{"compound": "Ca₅Si₃ contact on diamond(001)", "method": "ML-r2SCAN with HSE06 band edges", "remark": "this method failed a lab check", "φBn [eV]": 4.2}
{"compound": "Nb₃Se₄ contact on Si(110)", "method": "ML-r2SCAN with HSE06 band edges", "remark": "this method failed a lab check", "φBn [eV]": 0.4}
{"compound": "BaGe₆ contact on diamond(001)", "method": "ML-r2SCAN with HSE06 band edges", "remark": "this method failed a lab check", "φBn [eV]": 4.4}
{"compound": "Cu2As on SiGe(110)", "method": "ML-r2SCAN with HSE06 band edges", "remark": "this method failed a lab check", "φBn [eV]": 0.7}
{"compound": "VIr₃ contact on SiGe(001)", "method": "ML-r2SCAN with HSE06 band edges", "remark": "this method failed a lab check", "φBn [eV]": 0.8}
{"compound": "HfZn2 on ZnO(10-10)", "method": "ML-r2SCAN with HSE06 band edges", "remark": "this method failed a lab check", "φBn [eV]": -0.4}
{"compound": "Hf₅Si₃ contact on diamond(001)", "method": "ML-r2SCAN with HSE06 band edges", "remark": "this method failed a lab check", "φBn [eV]": 4.0}
{"compound": "TiRe contact on InGaAs₂(001)", "method": "ML-r2SCAN with HSE06 band edges", "remark": "this method failed a lab check", "φBn [eV]": -0.1}
{"compound": "Zr2Ni on Ge(110)", "method": "ML-r2SCAN with HSE06 band edges", "remark": "this method failed a lab check", "φBn [eV]": 0.6}
{"compound": "V₃Si contact on AlGaN₂(0001)", "method": "ML-r2SCAN with HSE06 band edges", "remark": "this method failed a lab check", "φBn [eV]": 0.9}
{"compound": "Sc₃In contact on AlN(101̄0)", "method": "ML-r2SCAN with HSE06 band edges", "remark": "this method failed a lab check", "φBn [eV]": 2.4}
{"compound": "ScGa contact on diamond(001)", "method": "ML-r2SCAN with HSE06 band edges", "remark": "this method failed a lab check", "φBn [eV]": 4.0}
{"compound": "WIr contact on Si(111), with interfacial Mo", "method": "ML-r2SCAN with HSE06 band edges", "remark": "this method failed a lab check", "φBn [eV]": 0.6}
{"compound": "LaSn₃ contact on AlSb(001)", "method": "ML-r2SCAN with HSE06 band edges", "remark": "this method failed a lab check", "φBn [eV]": 0.7}
{"compound": "ScNi₂ contact on Si(111), with interfacial F", "method": "ML-r2SCAN with HSE06 band edges", "remark": "this method failed a lab check", "φBn [eV]": 0.4}
{"compound": "WSi₂ contact on 3C-SiC(001)", "method": "ML-r2SCAN with HSE06 band edges", "remark": "this method failed a lab check", "φBn [eV]": 0.5}
{"compound": "K contact on 4H-SiC(0001)", "method": "ML-r2SCAN with HSE06 band edges", "remark": "this method failed a lab check", "φBn [eV]": 0.9}
{"compound": "IrGa contact on 6H-SiC(0001̄)", "method": "ML-r2SCAN with HSE06 band edges", "remark": "this method failed a lab check", "φBn [eV]": 1.1}
{"compound": "CaAu5 on InAlAs2(110)", "method": "ML-r2SCAN with HSE06 band edges", "remark": "this method failed a lab check", "φBn [eV]": 0.6}
{"compound": "Sc3RuC4 on InAlAs2(110)", "method": "ML-r2SCAN with HSE06 band edges", "remark": "this method failed a lab check", "φBn [eV]": 0.3}
{"compound": "NiGe contact on 4H-SiC(0001̄)", "method": "ML-r2SCAN with HSE06 band edges", "remark": "this method failed a lab check", "φBn [eV]": 1.4}
{"compound": "RuB2 on F-terminated diamond(110)", "method": "ML-r2SCAN with HSE06 band edges", "remark": "this method failed a lab check", "φBn [eV]": 1.1}
{"compound": "TiZn₂ contact on SiGe(001)", "method": "ML-r2SCAN with HSE06 band edges", "remark": "this method failed a lab check", "φBn [eV]": 0.5}
{"compound": "Ti₃Au contact on β-Ga₂O₃(100)", "method": "ML-r2SCAN with HSE06 band edges", "remark": "this method failed a lab check", "φBn [eV]": 0.0}
{"compound": "Rh2Si on SiGe(001)", "method": "ML-r2SCAN with HSE06 band edges", "remark": "this method failed a lab check", "φBn [eV]": 0.7}
{"compound": "VNi₂ contact on AlN(0001̄)", "method": "ML-r2SCAN with HSE06 band edges", "remark": "this method failed a lab check", "φBn [eV]": 2.3}
{"compound": "Hf₂Ni contact on O-terminated diamond(111)", "method": "ML-r2SCAN with HSE06 band edges", "remark": "this method failed a lab check", "φBn [eV]": 3.2}
{"compound": "Yb₃Si₅ contact on F-terminated diamond(111)", "method": "ML-r2SCAN with HSE06 band edges", "remark": "this method failed a lab check", "φBn [eV]": 0.6}
{"compound": "CaAl2 on SiGe(110)", "method": "ML-r2SCAN with HSE06 band edges", "remark": "this method failed a lab check", "φBn [eV]": 0.7}
{"compound": "Fe contact on F-terminated diamond(111)", "method": "ML-r2SCAN with HSE06 band edges", "remark": "this method failed a lab check", "φBn [eV]": 0.9}
{"compound": "Ti₂Pd₃ contact on CdTe(110)", "method": "ML-r2SCAN with HSE06 band edges", "remark": "this method failed a lab check", "φBn [eV]": 0.1}
{"compound": "TaS₂ contact on ZnO(0001̄)", "method": "ML-r2SCAN with HSE06 band edges", "remark": "this method failed a lab check", "φBn [eV]": 0.9}